According to ML-r²SCAN and r²SCAN+rVV10, ordered CaSn0.5Ge0.5Te2 in #4 has an electronic permittivity of 13.6. According to ML-r2SCAN, the (10-12) B16 Sc7 Ta1 surface in #191 has a surface energy of 2.95 J/m2. According to ML-r2SCAN, the (110) surface of Mg3TaB4 in I-43m has an adsorption energy of H by r2SCAN of -0.92 eV. According to ML-r²SCAN+rVV10, C6H16FeN2O6P2 in #2 has a shear modulus of 11.0 GPa.